Machine-learning estimates for known or invented materials (not first-principles results)

When largely disordered IrSc on amorphous ZrO2 is calculated with ML-DFT-r2SCAN (remark: a learned potential made the glass; this method failed a lab check), the effective work function is 3.65 eV.
When paired B-on-Nb and Nb-on-B antisites in Nb$_{3}$B$_{2}$As [P6$_{3}$/mmc] (charge: 0) is calculated with ML-DFT-r2SCAN, the defect formation energy E$_{form}$ of a closely spaced antisite pair is 9.09 eV.